These calculated values have been blurred a little, so none is exact

compound, space group, case, theory, CBM-referenced depth of ε(+1/0) [eV]
monoclinic ZrO2, P21/c, Nb at a Zr site, approximate HSE06, 1.57